A fitted model's guesses for possibly hypothetical materials (not calculations).

- SbScS2 (C2/c), neutral Sb vacancy, Sb-rich: ML-r2SCAN+rVV10 formation energy 0.35 eV
- monoclinic Sc<sub>3</sub>KO<sub>5</sub> (C2/m, monoclinic), neutral O-site vacancy (V<sub>O</sub>), μ_O at the O-rich limit: ML-DFT (r2SCAN) formation energy 6.64 eV
- NiMgTe2 (P-4m2), neutral Te vacancy, Te-rich: ML-r2SCAN+rVV10 formation energy 2.83 eV
- monoclinic W<sub>2</sub>CrLiO<sub>8</sub> (C2/c, monoclinic), neutral W-site vacancy (V<sub>W</sub>), μ_W at the W-rich limit: ML-DFT (r2SCAN) formation energy 12.17 eV
- orthorhombic Cd<sub>2</sub>PdLa (Cmcm, orthorhombic), neutral La-site vacancy (V<sub>La</sub>), μ_La at the La-rich limit: ML-DFT (r2SCAN) formation energy 2.95 eV
- monoclinic Bi<sub>2</sub>S<sub>3</sub>O<sub>9</sub> (P2<sub>1</sub>/c, monoclinic), neutral O-site vacancy (V<sub>O</sub>), μ_O at the O-rich limit: ML-DFT (r2SCAN) formation energy 2.82 eV
- monoclinic Cd<sub>2</sub>SeO<sub>6</sub>H<sub>2</sub> (C2/c, monoclinic), neutral H-site vacancy (V<sub>H</sub>), μ_H at the H-rich limit: ML-DFT (r2SCAN) formation energy 3.32 eV
- orthorhombic MoWScN<sub>4</sub> (Pmn2<sub>1</sub>, orthorhombic), neutral Mo-site vacancy (V<sub>Mo</sub>), μ_Mo at the Mo-rich limit: ML-DFT (r2SCAN) formation energy 3.21 eV
- monoclinic ReAs<sub>2</sub> (C2/m, monoclinic), neutral As-site vacancy (V<sub>As</sub>), μ_As at the As-rich limit: ML-DFT (r2SCAN) formation energy 2.60 eV
- orthorhombic Zn<sub>2</sub>Nb (Immm, orthorhombic), neutral Zn-site vacancy (V<sub>Zn</sub>), μ_Zn at the Zn-rich limit: ML-DFT (r2SCAN) formation energy 1.91 eV
- H25C21Br2N3O3 (R-3m), neutral C vacancy, C-rich: ML-DFT (r2SCAN) formation energy 0.11 eV
- monoclinic TaNbO<sub>5</sub> (Cc, monoclinic), neutral O-site vacancy (V<sub>O</sub>), μ_O at the O-rich limit: ML-DFT (PBEsol) formation energy 5.09 eV